Values estimated by a neural network for known or invented materials (not calculations):

Task: estimate the ML-r2SCAN meta-GGA result for Bi in Mo at 650 K.
Answer: grain boundary segregation free energy -1.63 eV

Q: What does ML-r2SCAN meta-GGA give for platinum in aluminum at 800 K?
A: The grain boundary segregation free energy is -0.56 eV.

Task: estimate the ML-r2SCAN meta-GGA result for germanium in cobalt at 800 K.
Answer: grain boundary segregation free energy -0.32 eV

Q: What does ML-r2SCAN meta-GGA give for hydrogen in gold at 600 K?
A: The grain boundary segregation free energy is -0.13 eV.